Values estimated by a neural network for known or invented materials

With ML-r²SCAN shifted to the HSE06 gap, we obtain for Ba3SrAl16O28 (Pmn2_1, No. 31) a c-axis refractive index at 589 nm of 1.66. With ML-r²SCAN shifted to the HSE06 gap, we obtain for Ca2O2Se (P-3m1, No. 164) a c-axis refractive index at 589 nm of 2.18. With ML-r²SCAN+rVV10 shifted to the HSE06 gap, we obtain for TeS (P212121) a c-axis refractive index at 589 nm of 3.57. Calculations on KTaO2Se (P2_1/c, No. 14) with ML-r²SCAN shifted to the HSE06 gap yield a c-axis refractive index at 589 nm of 2.52. Calculations on ZnPdN2 (Pmc2_1, No. 26) with ML-r²SCAN shifted to the HSE06 gap yield a c-axis refractive index at 589 nm of 3.71. Calculations on MgPa2NiCl12 (P21/c) with ML-r²SCAN+U+rVV10 shifted to the HSE06 gap yield a c-axis refractive index at 589 nm of 1.86. Calculations on RbLiNaAs (P-3m1, No. 164) with ML-r²SCAN+rVV10 shifted to the HSE06 gap yield a c-axis refractive index at 589 nm of 3.07. Calculations on MgAlTaO5 (C2/c) with ML-r²SCAN shifted to the HSE06 gap yield a c-axis refractive index at 589 nm of 1.90. Calculations on PdPt3Sc4O14 (C2/m, No. 12) with ML-r²SCAN shifted to the HSE06 gap yield a c-axis refractive index at 589 nm of 2.72. Calculations on MgCdSn2P4 (I-4, No. 82) with ML-r²SCAN+rVV10 shifted to the HSE06 gap yield a c-axis refractive index at 589 nm of 3.49. Calculations on KHf2(AsO4)3 (R-3c, No. 167) with ML-r²SCAN shifted to the HSE06 gap yield a c-axis refractive index at 589 nm of 1.69. Calculations on MgGe2O3 (P-3m1, No. 164) with ML-r²SCAN shifted to the HSE06 gap yield a c-axis refractive index at 589 nm of 2.39. Calculations on LiSrScO3 (C2/m, No. 12) with ML-r²SCAN shifted to the HSE06 gap yield a c-axis refractive index at 589 nm of 1.91. Calculations on Mn3Al3Ge4Ir2O18 (P6_3/mmc, No. 194) with ML-r²SCAN shifted to the HSE06 gap yield a c-axis refractive index at 589 nm of 2.01. With ML-r²SCAN+rVV10 shifted to the HSE06 gap, we obtain for RbBaPSe4 (Pnma, No. 62) a c-axis refractive index at 589 nm of 2.41. With ML-r²SCAN shifted to the HSE06 gap, we obtain for CuGaO2 (R-3m) a c-axis refractive index at 589 nm of 2.11. Calculations on C5N5S3Cl (P2_1/c, No. 14) with ML-r²SCAN shifted to the HSE06 gap + SOC yield a c-axis refractive index at 589 nm of 2.15. With ML-r²SCAN shifted to the HSE06 gap, we obtain for ZnTa4O11 (P6_322, No. 182) a c-axis refractive index at 589 nm of 2.25. With ML-r²SCAN shifted to the HSE06 gap, we obtain for Sr4GaNbO8 (C2/m, No. 12) a c-axis refractive index at 589 nm of 2.00. Calculations on ScAgTeS (R-3m) with ML-r²SCAN+rVV10 shifted to the HSE06 gap yield a c-axis refractive index at 589 nm of 3.76. With ML-r²SCAN shifted to the HSE06 gap, we obtain for KNaSi2O5 (P-1, No. 2) a c-axis refractive index at 589 nm of 1.53. With ML-r²SCAN shifted to the HSE06 gap, we obtain for Ca3Mg9SiGe2N12 (P-4m2) a c-axis refractive index at 589 nm of 2.22. Calculations on ordered Ba0.5Sr0.5Te (P6_3/mmc, No. 194) with ML-r²SCAN+rVV10 shifted to the HSE06 gap yield a c-axis refractive index at 589 nm of 2.54. With ML-r²SCAN shifted to the HSE06 gap, we obtain for K3AuO2 (P-3m1, No. 164) a c-axis refractive index at 589 nm of 1.87.